VMnRu2(110) surface [Fm-3m, cubic] by ML-RPBE => N adsorption energy (RPBE) -1.2 eV
Mg3Ti2N4(01-11) surface [P-3m1, trigonal] by ML-RPBE => RPBE adsorption energy of CO -0.9 eV
LiBa2CuP2(10-10) surface [P-6m2, hexagonal] by an ML model of the study of adsorption in HSE06 (starting from r2SCAN's structures) => hybrid-DFT (HSE06) adsorption energy for *Cl -2.0 eV
Na5SiP3(11-1) surface [P21/c, monoclinic] by an ML model of the study of adsorption in HSE06+D4 (starting from r2SCAN's structures) => E_ads(H) from HSE06+D4 0.5 eV
CeZr2Ba9(10-11) surface [R-3m, rhombohedral] by ML-r2SCAN => ΔE_ads(H2O) at the r²SCAN level -0.8 eV
Ba3Sc2NpO9(10-14) surface [P-3m1, trigonal] by ML-RPBE => H adsorption energy (RPBE) -0.8 eV
CoGa(210) surface [Pm-3m, cubic] by ML-r2SCAN => H adsorption energy (r2SCAN) -0.5 eV
AlAsO2 [P2/c], (100) surface by ML-RPBE => H adsorption energy (RPBE) 0.2 eV
PdRhCl4(10-1) surface [P2/m, monoclinic] by ML-RPBE => Cl adsorption energy (RPBE) 0.7 eV
RuBe(211) surface [Pm-3m, cubic] by ML-r2SCAN => H adsorption energy (r2SCAN) -0.8 eV
Ta3AgSi [P4/nmm], (101) surface by ML-r2SCAN => F adsorption energy (r2SCAN) -2.4 eV
YHfSc3N4(101) surface [Pmn21, orthorhombic] by ML-RPBE => H adsorption energy (RPBE) -1.1 eV
ScZr2V2N3(10-10) surface [P63/mmc, hexagonal] by ML-RPBE => H adsorption energy (RPBE) -0.9 eV
RuAu9Ta12As10(001) surface [Pm, monoclinic] by ML-RPBE => RPBE adsorption energy of CO -0.6 eV
PbTi3Se6 [P-31m], (2-1-12) surface by ML-r2SCAN => ΔE_ads(OOH) at the r²SCAN level 2.9 eV
CrNb4S8(10-10) surface [P63/mmc, hexagonal] by an ML model of the study of adsorption in HSE06 (starting from r2SCAN's structures) => hybrid-DFT (HSE06) adsorption energy for *H -0.7 eV